# Output of a DFT surrogate (not simulated directly)

ML-DFT (r2SCAN) run on Sc19Mn18Si4Sb2P15 (space group Fmmm) finished: ρλ product along the best axis = 27.9 ×10⁻¹⁶ Ω m²
ML-DFT (r2SCAN) run on TiMo (space group Cmmm) finished: ρλ product along the best axis = 4.91 ×10⁻¹⁶ Ω m²
ML-DFT (r2SCAN) run on Sr3LaCu36Si16 (space group P4mm) finished: ρλ product along the best axis = 14.0 ×10⁻¹⁶ Ω m²
ML-DFT (r2SCAN) run on YAlInFeAu2 (space group P-4m2) finished: ρλ product along the best axis = 17.5 ×10⁻¹⁶ Ω m²
ML-DFT (r2SCAN) run on YIn2Bi (space group P4/mmm) finished: ρλ product along the best axis = 11.7 ×10⁻¹⁶ Ω m²
ML-DFT (r2SCAN) run on AgZn6Ga2 (space group Immm) finished: ρλ product along the best axis = 10.0 ×10⁻¹⁶ Ω m²
ML-DFT (r2SCAN) run on TiV6Mo3 (space group P2_1/m) finished: ρλ product along the best axis = 9.3 ×10⁻¹⁶ Ω m²
ML-r2SCAN+U run on Sr5Ti5MoPb2O18 (space group P-4m2) finished: ρλ product along the best axis = 57.8 ×10⁻¹⁶ Ω m²
ML-DFT (r2SCAN) run on Ta5VRe6 (space group Immm) finished: ρλ product along the best axis = 14.2 ×10⁻¹⁶ Ω m²
ML-DFT (r2SCAN) run on Ca2Sr3Mg2 (space group Cmmm) finished: ρλ product along the best axis = 16.3 ×10⁻¹⁶ Ω m²
ML-DFT (r2SCAN) run on Sc5Ag2Au5 (space group C2/m) finished: ρλ product along the best axis = 16.4 ×10⁻¹⁶ Ω m²
ML-DFT (r2SCAN) run on Hf2Al3SnGe2As2 (space group P1) finished: ρλ product along the best axis = 18.5 ×10⁻¹⁶ Ω m²